| crystal | functional | remark | p-type SBH [eV] |
|---|---|---|---|
| Fe5Si3/Si(111) interface, with segregated P | ML-r2SCAN with HSE06 band edges | this method failed a lab check | 0.74 |
| TiB/BeTe(110) interface | ML-r2SCAN with HSE06 band edges | this method failed a lab check | 0.88 |
| NbSi2/α-Ga2O3(0001) interface | ML-r2SCAN with HSE06 band edges | this method failed a lab check | 4.24 |
| Ru on N-terminated diamond(110) | ML-r2SCAN with HSE06 band edges | this method failed a lab check | 2.64 |
| NbRh/SiGe(110) interface | ML-r2SCAN with HSE06 band edges | this method failed a lab check | 0.33 |
| ReB2/Ge(111) interface | ML-r2SCAN with HSE06 band edges | this method failed a lab check | 0.08 |
| Zr3Si2/4H-SiC(000-1) interface | ML-r2SCAN with HSE06 band edges | this method failed a lab check | 1.86 |
| WB2/AlGaAs2(110) interface | ML-r2SCAN with HSE06 band edges | this method failed a lab check | 1.05 |
| HfRh on c-BN(001) | ML-r2SCAN with HSE06 band edges | this method failed a lab check | 2.51 |
| Tb/α-Ga2O3(0001) interface | ML-r2SCAN with HSE06 band edges | this method failed a lab check; 4f levels left out | 4.60 |
| ErH2/Ga2AsP(110) interface | ML-r2SCAN with HSE06 band edges | this method failed a lab check; 4f levels left out | 0.91 |
| Cr3Ga on BAs(001) | ML-r2SCAN with HSE06 band edges | this method failed a lab check | 0.56 |
| ScAu on Ge(111) | ML-r2SCAN with HSE06 band edges | this method failed a lab check | 0.28 |
| NbPt2/Ga2AsSb(001) interface | ML-r2SCAN with HSE06 band edges | this method failed a lab check | 0.22 |
| HfB2/AlN(0001) interface | ML-r2SCAN with HSE06 band edges | this method failed a lab check | 2.53 |
| HfNi2Ga/GaN(10-10) interface | ML-r2SCAN with HSE06 band edges | this method failed a lab check | 2.42 |
| ZrVSi on Si(110) | ML-r2SCAN with HSE06 band edges | this method failed a lab check | 0.75 |
| Pd2Ge/Ge(100) interface | ML-r2SCAN with HSE06 band edges | this method failed a lab check | 0.01 |
| Ta2C/InAlP2(001) interface | ML-r2SCAN with HSE06 band edges | this method failed a lab check | 1.27 |
| Nb3Te on 6H-SiC(000-1) | ML-r2SCAN with HSE06 band edges | this method failed a lab check | 1.72 |
| HfH2/SiGe(110) interface | ML-r2SCAN with HSE06 band edges | this method failed a lab check | 0.45 |
| NiZn/InP(110) interface | ML-r2SCAN with HSE06 band edges | this method failed a lab check | 1.05 |
| Pt3Sn/AlSb(001) interface | ML-r2SCAN with HSE06 band edges | this method failed a lab check | 0.55 |
| NbPtSi/Ga2AsSb(001) interface | ML-r2SCAN with HSE06 band edges | this method failed a lab check | 0.19 |
| ZrGa on CdZnTe2(001) | ML-r2SCAN with HSE06 band edges | this method failed a lab check | 0.74 |
| Ta5Si3 on ZnO(10-10) | ML-r2SCAN with HSE06 band edges | this method failed a lab check | 2.63 |
| V3Si/c-BN(001) interface | ML-r2SCAN with HSE06 band edges | this method failed a lab check | 2.66 |
| Pd2B/6H-SiC(000-1) interface | ML-r2SCAN with HSE06 band edges | this method failed a lab check | 2.02 |
| HfGa3/Cd2SeTe(110) interface | ML-r2SCAN with HSE06 band edges | this method failed a lab check | 1.21 |
| ScB2/6H-SiC(000-1) interface | ML-r2SCAN with HSE06 band edges | this method failed a lab check | 2.31 |
| Pd5B2 on F-terminated diamond(001) | ML-r2SCAN with HSE06 band edges | this method failed a lab check | 4.12 |
| W/AlGaN2(0001) interface | ML-r2SCAN with HSE06 band edges | this method failed a lab check | 2.55 |